CuTa/Al2O3 gate stack, interfacial oxygen 2 nm⁻²
functional: ML-DFT-r2SCAN
remark: a learned potential made the glass
W_sep (unrelaxed): 2.24 J/m^2

crystalline W3VC4/Al2O3 gate stack, interfacial oxygen 7 nm⁻²
functional: ML-DFT-r2SCAN
remark: a learned potential made the glass
W_sep (unrelaxed): 1.75 J/m^2